Estimates from a network trained on simulations for possibly hypothetical materials.

According to ML-r2SCAN, WVB (Pnma, #62) has a mass per unit volume of 12.1 g/cm3.
According to ML-r²SCAN+rVV10, Al4Ge9SiO26 (P1) has a mass per unit volume of 4.03 g/cm3.
At the ML-r2SCAN level, TaFeCo$_{4}$ (P4/mmm, #123) shows a mass per unit volume of 10.9 g/cm3.
At the ML-r2SCAN level, La$_{2}$CuHf$_{3}$ (Pmm2, #25) shows a mass per unit volume of 9.5 g/cm3.